A machine-learned model estimated all of the following values to approximate the stated functional; they are not calculations or measurements. Some random noise has been added.

The short answer is that the ML-predicted HSE06 pairing energy (isolated neutral defects minus neutral pair, positive if bound) for a defect pair in SiGe (F-43m) with Cu at a site normally held by Ge next to substitutional Cr on the Ge site is about 0.8 eV.
Modelling interstitial W paired with the Al interstitial at nearest-neighbour distance in SiGe (remark: all defects neutral) with ML-predicted HSE06, one finds that the pairwise binding energy is 0.9 eV.
[ML-predicted HSE06] The incremental interstitial binding energy for the C3V complex in Si (Fd-3m) after capturing the Cr interstitial (remark: all defects neutral) is 2.81 eV.
Estimated total binding energy (energy released on assembling the neutral cluster from isolated neutral defects) for a vacancy whose nearest neighbours include two Te and one Bi in germanium (ML-predicted HSE06): about 6.65 eV.
In ML-predicted HSE06, the stepwise interstitial binding energy associated with the complex formed when the Ni_i defect joins the ZnV cluster in silicon (remark: all defects neutral) is 2.89 eV.
With exchange and correlation described by ML-predicted HSE06, the pairwise binding energy for Na substituting for Si next to a single Ag atom replacing Ge in SiGe (remark: all defects neutral) is about 1.5 eV.
Modelling the defect in Si made by adding the Ag interstitial to a vacancy decorated with four C on adjacent substitutional sites with ML-predicted HSE06, one finds that the attachment energy (one extra neutral interstitial joining a neutral cluster, positive if bound) is 3.87 eV.
The ML-predicted HSE06 data give the binding energy (neutral pair relative to its separate neutral parts, positive if bound) for N substituting for Si and substitutional Ni on the Si site side by side in Si as 1.68 eV.
Result for one Sb atom in place of a host Ge atom adjacent to Y on the Ge sublattice in SiGe, ordered as zinc blende (the real alloy is random), ML-predicted HSE06 level, complex binding energy (sum of the two neutral formation energies minus that of the neutral pair): 1.47 eV.
For the defect-pair binding energy for Mn at a site normally held by Si adjacent to a vacancy on the Ge sublattice in SiGe, ordered as zinc blende (the real alloy is random) (remark: all defects neutral), the ML-predicted HSE06 value is about 1.9 eV.
ML-predicted HSE06 | a cluster of two Mg substituted next to a vacancy in germanium after capturing interstitial Ag | interstitial detachment energy (cost of moving the added interstitial far from the cluster, all species neutral) | about 2.5 eV
Entry for a complex of one Zr atom in place of a host Si atom and a single Sb atom replacing Si at nearest-neighbour separation in SiGe: ML-predicted HSE06 neutral-pair binding energy = 0.4 eV.
In this work, the pair stabilization energy (energy saved by combining two neutral defects into a neutral complex) for a defect pair in Si (Fd-3m) with interstitial Cu next to the Ni interstitial at the ML-predicted HSE06 level is 0.6 eV.
When substitutional W on the Ge site and the Mg_Si substitutional defect on neighbouring sites in SiGe is treated with ML-predicted HSE06, the binding energy (separated minus paired, all defects neutral) is 0.9 eV.
